Surrogate-model predictions for real and hypothetical materials (not calculations):

When tetragonal NaBa2LaF8 in I-4m2 is calculated with ML-r²SCAN + SOC, the conduction spin splitting is 1.5 meV. We ran ML-r²SCAN + SOC on rhombohedral C6H3B3F9Rb3 in R3m and found that its conduction spin splitting is 0.0 meV. We ran ML-r²SCAN + SOC on tetragonal Cs2SeCl4 in I4/mmm and found that its conduction spin splitting is 0.0 meV. We ran ML-r²SCAN + SOC on rhombohedral ordered Rb0.5Na0.5H in R-3m and found that its conduction spin splitting is 0.0 meV. When FrIF6 in R-3 is calculated with ML-r²SCAN + SOC, the conduction spin splitting is 0.0 meV. When monoclinic C16H16Cl2O2Sn in Cc is calculated with ML-r²SCAN + SOC, the conduction spin splitting is 0.1 meV. When orthorhombic YMg3As3 in Pnma is calculated with ML-r²SCAN + SOC, the conduction spin splitting is 0.0 meV. When tetragonal K2AgIrCl6 in I4/m is calculated with ML-r²SCAN + SOC, the conduction spin splitting is 0.0 meV. We ran ML-r²SCAN + SOC on triclinic TaSeO5 in P1 and found that its conduction spin splitting is 30.9 meV. When monoclinic Ba2SnSbAs in P21/m is calculated with ML-r²SCAN + SOC, the conduction spin splitting is 0.0 meV. We ran ML-r²SCAN + SOC on Al14Sn7Sb2Te28S3 in R3 and found that its conduction spin splitting is 14.4 meV. We ran ML-r²SCAN + SOC on orthorhombic CdH2SBr2 in Cmc21 and found that its conduction spin splitting is 0.0 meV. When tetragonal AgCPH2S2 in I-42d is calculated with ML-r²SCAN + SOC, the conduction spin splitting is 0.2 meV. We ran ML-r²SCAN + SOC on Tl2Ta4O11 in C2221 and found that its conduction spin splitting is 18.7 meV. When monoclinic NaTlHPO3 in C2 is calculated with ML-r²SCAN + SOC, the conduction spin splitting is 49.5 meV. We ran ML-r²SCAN + SOC on rhombohedral ordered Cs0.25Na0.75BeF3 in R32 and found that its conduction spin splitting is 0.0 meV.